ML-r²SCAN with HSE06 band edges gives the ZrAg/c-BN(110) metal-semiconductor junction (remark: this method failed a lab check) an electron barrier of 3.02 eV.

ML-r2SCAN predicts that a (105) slab of ScSi4Pd8W2 (I4/mmm, no. 139) has a work function of 4.60 eV.

ML-HSE06 predicts that CeSiYO5 (P31) has an electronic permittivity of 3.44.

ML-r2SCAN predicts that an amorphous SiO2/HfO2 stack with an oxide layer whose cations are 75% aluminum and 25% radium (remark: a learned potential made the glass; this method failed a lab check; the HfO2 is largely crystalline) has a threshold shift of -0.332 V.

ML-r²SCAN with hybrid band edges predicts that amorphous Al0.5Be0.5O0.76N0.33/4H-SiC (remark: a learned potential made the glass; this method failed a lab check) has an electron barrier of 1.08 eV.

ML-r²SCAN+U predicts that Ag3CrCl2F6 (C2/m, no. 12) has an energy of formation of -1.71 eV per atom.

ML-r2SCAN gives the (11-1) surface of Y2MgSn4B4O18 (P21/m) an ionization potential of 6.66 eV.

ML-r²SCAN+rVV10 predicts that cubic KMgF3(100) with an orthorhombic CoB(001) overlayer (remark: this method failed a lab check) has a work of separation of 0.72 J/m².